These calculated values have been blurred a little, so none is exact

approximate HSE06 predicts that the first-neighbour pair formed by the Ta-on-Hf substitution and substitutional N on the O site in monoclinic HfO2 (space group P21/c) (remark: N_O–Ta_Hf(+6) has rearranged away from the named sites; N_O–Ta_Hf(+6) may not be converged; the host may rearrange around N_O–Ta_Hf(+5)) has a +6/+5 thermodynamic level (from VBM) of 0.63 eV. approximate r2SCAN predicts that C_int(+2) in ZnSe (space group F-43m) (zinc-blende) has a diffusion barrier (in all three dimensions) of 0.78 eV. approximate HSE06 gives S on As's site next to interstitial H in CuAu-type InGaAs2 (an ordered alloy) a binding energy (positive if they attract) (S_As(+1) + H_i(+1) → S_As–H_i(+2)) of -0.77 eV. approximate HSE06 predicts that the C_As-V_As complex in zinc-blende BAs (remark: C_As–v_As(0) can rearrange into a lower defect; v_As(+1) can rearrange into a lower defect) has a charge-conserving binding energy for C_As(-1) + v_As(+1) → C_As–v_As(0) of 1.09 eV. approximate HSE06 gives the F_O-Zn_In complex in bixbyite In2O3 a binding energy evaluated at mid-gap of 0.72 eV. approximate HSE06 predicts that substitutional Sn on the Ga site with an empty O lattice site as its nearest neighbour in crystalline InGaZnO4, with Ga and Zn ordered in rows has a ε(+3/+1) referenced to the valence band edge of 1.18 eV. approximate HSE06 predicts that substitutional F on the O sublattice next to N on the O site in hexagonal La2O3 (remark: the host may rearrange around F_O–N_O(+6); F_O–N_O(+6) may not be converged; the host may rearrange around F_O–N_O(+5); F_O–N_O(+5) may not be converged) has a thermodynamic +6/+5 level above the valence band of 0.8 eV. approximate HSE06 gives Hf at a site normally held by Si and a single Mg atom replacing Si on neighbouring sites in β-Si3N4 (space group P63/m) (remark: the host may rearrange around Hf_Si–Mg_Si(+1)) a +1/0 level relative to the VBM of 0.32 eV. approximate r2SCAN gives B migration by the interstitial mechanism in ZnS (space group F-43m) (zinc-blende, charge +3) an energy barrier for diffusion (excluding formation) (in all three dimensions) of 1.59 eV. approximate r2SCAN gives Zn on interstitial sites with charge 0 in Sc2O3 (bixbyite) a hopping barrier for long-range diffusion (in all three dimensions) of 0.55 eV. approximate HSE06 predicts that Ga on Sb's site next to Si on Sb's site in zinc-blende GaSb has a (-2/-3) level measured from the valence band maximum of 0.57 eV. approximate HSE06 gives the Hf vacancy beside a P_Si substitution in hafnon, HfSiO4 (remark: P_Si–v_Hf can rearrange into a lower defect) a transition level above valence band (-1/-3) of 1.99 eV. approximate HSE06 predicts that Ti substituting for Zr immediately neighbouring one F atom in an interstitial position in monoclinic ZrO2 (remark: the host may rearrange around Ti_Zr–F_i(0); Ti_Zr–F_i can rearrange into a lower defect) has a ε(0/-1) − E_V of 1.19 eV. approximate HSE06 gives substitutional Cl on the O site immediately neighbouring Zn substituting for Al in α-Al2O3 (remark: the host may rearrange around Cl_O(-1)) a complex binding energy with E_F at the conduction band's bottom of 0.47 eV. approximate HSE06 gives Sc on the Hf sublattice adjacent to W occupying one Hf site in HfZrO4 (space group Pc) (an ordered alloy) (remark: some electrons of Sc_Hf–W_Hf(-5) may be the host's own; some electrons of W_Hf(-4) may be the host's own) a pair binding energy at total charge -5 of -0.5 eV. approximate HSE06 predicts that one Al atom in place of a host Si atom immediately neighbouring C occupying one O site in quartz (SiO2) (space group P3221) (remark: Al_Si–C_O(0) has rearranged away from the named sites; Al_Si–C_O(-1) is lower with its parts further apart) has a thermodynamic charge transition level (0/-1) from the valence band of 3.9 eV. approximate r2SCAN predicts that vacancy-mediated Sn diffusion in GaN (space group P63mc) (wurtzite, on Ga's site, paired with a vacancy of Ga, charge -2) has a long-range migration barrier (within the (0 0 1) plane) of 2.65 eV. approximate HSE06 predicts that the nearest-neighbour pair of the P-on-Te substitution and the Te vacancy in zinc-blende CdTe has a neutral binding energy of 1.39 eV. approximate HSE06 predicts that a silicon atom occupying an yttrium site in bixbyite Y2O3 has a +1/-1 thermodynamic level (from VBM) of 4.32 eV. approximate r2SCAN predicts that interstitial Ga with charge +3 in GeO2 (rutile) has a hopping barrier for long-range diffusion (along [0 0 1]) of 0.08 eV. approximate HSE06 gives As(i) in the -1 charge state in ZnTe (zinc-blende) a migration barrier (in all three dimensions) of 0.49 eV. approximate HSE06 predicts that the -3 state of Na substituting Ca and migrating via a Ca vacancy in CaF2 (fluorite-type) (remark: The guest and the vacancy have formal charges of one sign, so they may repel, and be kept together only by the definition) has a migration enthalpy (in all three dimensions) of 1.46 eV. approximate HSE06 predicts that the Al-on-Si substitution immediately neighbouring substitutional C on the N site in orthorhombic Si2N2O has a ε(0/-1) measured down from the conduction band edge of 5.53 eV. approximate r2SCAN predicts that N_S with a neighbouring V_S [-1] in MoS2 (bulk 2H, unpaired electrons: 2) has a migration energy (within the (0 0 1) plane) of 2.45 eV. approximate HSE06 gives Li replacing a Zn atom paired with Sn at a Zn site in wurtzite ZnO (remark: at or just beyond a band edge in HSE06) a transition level for +1/0 relative to the VBM of 2.62 eV. approximate HSE06 predicts that a V_Al vacancy in zinc-blende AlAs (remark: v_Al can rearrange into a lower defect) has a E(-2/-3) − E_VBM of 1.61 eV. approximate HSE06 gives a complex of interstitial oxygen and interstitial oxygen in 4H-SiC a binding energy associated with O_i(-2) + O_i(0) → O_i–O_i(-2) of 1.27 eV. approximate HSE06 predicts that the -3 state of N_int in wurtzite BeO has a hopping barrier for long-range diffusion (in all three dimensions) of 2.91 eV. approximate r2SCAN predicts that Ni-site Pd with an adjacent Ni vacancy in fcc Ni has a migration enthalpy (in all three dimensions) of 1.37 eV. approximate r2SCAN gives interstitial Au diffusion in Si (space group Fd-3m) (diamond-cubic, charge +1) an energy barrier for diffusion (excluding formation) (in all three dimensions) of 0.74 eV. approximate HSE06 gives a nearest-neighbor pair of Ga replacing an Al atom and substitutional C on the N sublattice in w-AlN (remark: C_N–Ga_Al(+5) may not be converged) a E(+5/+1) − E_VBM of 0.3 eV. approximate HSE06 gives a nearest-neighbor pair of a V_Ga vacancy and tellurium in place of one arsenic atom in cubic GaAs (remark: v_Ga can rearrange into a lower defect) a binding energy with pair and constituents neutral of 1.75 eV.